# Neural-network predictions for known or invented materials

* potassium selenide (Pnma): ML-HSE06 estimated band gap 2.97 eV
* Ca2MgNbO6 (P21/c): ML-HSE06 estimated band gap 0.00 eV
* Y7TiW7SiO32 (P1): ML-HSE06 estimated band gap 1.55 eV
* Ba3Al3N5 (P-1): ML-HSE06 estimated band gap 2.83 eV
* LiMgAlH6 (P321): ML-HSE06 estimated band gap 4.48 eV
* CsLiMg2Br6 (P1): ML-GW (G0W0 from r²SCAN) estimated band gap 6.88 eV
* C8H16N2O4 (P21/c): ML-GW (G0W0 from r²SCAN) estimated band gap 8.20 eV
* C6H24I2F4O2 (P21/c): ML-HSE06 estimated band gap 5.63 eV
* BaW2O7 (P-4m2): ML-HSE06 estimated band gap 2.96 eV
* Fr3Mg2MnF9 (P-3m1): ML-HSE06 estimated band gap 5.96 eV
* Be3SiPN5 (P-4): ML-HSE06 estimated band gap 5.15 eV
* Tb2Te4O11 (C2/c): an ML model of an optimally tuned hybrid with spin-orbit coupling (remark: 4f levels left out) estimated band gap 5.17 eV
* O16H13IN2S (P-1): ML-HSE06 estimated band gap 4.87 eV
* C11H16Ag4I4N4 (P2/c): ML-HSE06 estimated band gap 3.58 eV
* Ca7SnNb8F48 (P1): ML-HSE06 estimated band gap 1.76 eV
* K3SnPu2S6 (C2/m): ML-HSE06 estimated band gap 0.12 eV
* Cs4Tc2O9 (P1): ML-GW (G0W0 from r²SCAN) estimated band gap 4.91 eV
* Rb4Ag2SbAs (Amm2): ML-HSE06 estimated band gap 1.77 eV
* Ge4O3S (Pmn21): ML-G0W0 with spin-orbit coupling estimated band gap 2.69 eV
* CuMgSi2O6 (I41/a): ML-HSE06 estimated band gap 4.07 eV
* La2ZnP (Cmcm): ML-HSE06 estimated band gap 0.00 eV
* Cd3Ge3Bi2N8 (Cm): an ML model of an optimally tuned hybrid with spin-orbit coupling estimated band gap 1.76 eV
* Ca3MgS4 (P-43m): ML-HSE06 estimated band gap 4.23 eV
* InSnSe3 (R-3): ML-HSE06 estimated band gap 0.76 eV